Estimated by a model fitted to DFT

crystal; symmetry; system; functional; remark; result
lithium metatantalate; No. 161; Ba diffusing interstitially, rhombohedral, doubly positive; ML-r2SCAN; -; migration barrier 2.23 eV
baddeleyite-type hafnium dioxide; -; Be_i–S_O complex; surrogate HSE06; -; binding energy (positive if they attract) (between neutral defects) 0.45 eV
indium gallium zinc oxide; No. 10; La_Ga–Al_In complex, ordered alloy phase; estimated HSE06; -; binding energy (positive if they attract) (Al_In(0) + La_Ga(+1) → Al_In–La_Ga(+1)) 0.44 eV
alpha-quartz silicon dioxide; No. 154; Sr_Si–S_O complex; estimated HSE06; -; binding energy (positive if they attract) (S_O(0) + Sr_Si(-1) → S_O–Sr_Si(-1)) 2.24 eV
aluminium oxide; No. 167; migration of the Ag_Al–v_Al pair, corundum, net charge -4; ML-r2SCAN; -; migration barrier 2.4 eV
Y2O3; Ia-3; S migration by the interstitial mechanism, bixbyite, charge 0; estimated r2SCAN; -; migration barrier 1.31 eV
wurtzite zinc(II) oxide; -; I_O–Ag_Zn complex; estimated HSE06; -; binding energy (positive if they attract) (Fermi level at the conduction band's bottom) 0.9 eV
MgO; Fm-3m; Ti on Mg's site next to interstitial vanadium (V, which isn't a vacancy); ML-estimated HSE06; shallow levels aren't counted; transition level above valence band (+5/+4) 1.53 eV
beta-trisilicon tetranitride; -; O_N–Ag_Si complex; estimated HSE06; shallow levels aren't counted; transition level below conduction band (-1/-2) 3.63 eV
2H-molybdenum(IV) sulfide; No. 194; P_S–Hf_Mo complex; ML-predicted HSE06; shallow levels aren't counted; transition level above valence band (-1/-2) 0.76 eV
α-gallium(III) nitride; -; Cr_i–Be_Ga complex; ML-predicted HSE06; -; binding energy (positive if they attract) (Be_Ga(-1) + Cr_i(+2) → Be_Ga–Cr_i(+1)) 2.16 eV
monoclinic zirconium oxide; -; F_i–Sn_Zr complex; surrogate HSE06; shallow levels aren't counted; transition level above valence band (0/-1) 1.27 eV
β-gallia; No. 12; P_O–As_O complex; estimated HSE06; -; binding energy (positive if they attract) (As_O(+1) + P_O(+1) → As_O–P_O(+2)) 1.63 eV
carborundum; No. 186; migration of the Ca_Si–v_Si pair, 4H, doubly positive; estimated r2SCAN; -; migration barrier 4.92 eV
boron nitride; No. 216; v_B–La_B complex; ML-predicted HSE06; shallow levels aren't counted; transition level above valence band (+1/0) 1.3 eV
rutile stannic oxide; No. 136; Fe_Sn–As_Sn complex; estimated HSE06; -; binding energy (positive if they attract) (As_Sn(+1) + Fe_Sn(0) → As_Sn–Fe_Sn(+1)) 0.17 eV
cubic indium(III) phosphide; No. 216; Zn_In–Sb_In complex; estimated HSE06; -; binding energy (positive if they attract) (Sb_In(+2) + Zn_In(-1) → Sb_In–Zn_In(+1)) 0.59 eV
germanium oxide; No. 136; B diffusing interstitially, rutile, singly negative; estimated r2SCAN; -; migration barrier 1.54 eV
diamond cubic elemental silicon; No. 227; Ni_i–Ni_i complex; surrogate HSE06; -; binding energy (positive if they attract) (between neutral defects) 0.12 eV
BeO; P63mc; As migration by the interstitial mechanism, wurtzite, charge -1; estimated r2SCAN; -; migration barrier 1.25 eV
cubic boron monoarsenide; -; Fe_i–N_As complex; ML-predicted HSE06; shallow levels aren't counted; transition level above valence band (+1/0) 0.87 eV
diamond-cubic Ge; Fd-3m; Si on Ge's site next to interstitial Be; surrogate HSE06; -; binding energy (positive if they attract) (between neutral defects) 0.26 eV
anatase TiO2; I41/amd; In on Ti's site next to Mg on Ti's site; estimated HSE06; -; binding energy (positive if they attract) (In_Ti(0) + Mg_Ti(+1) → In_Ti–Mg_Ti(+1)) 0.51 eV
hafnium orthosilicate; No. 141; Mg_Hf–Al_Si complex; surrogate HSE06; -; binding energy (positive if they attract) (Fermi level at mid-gap) -0.74 eV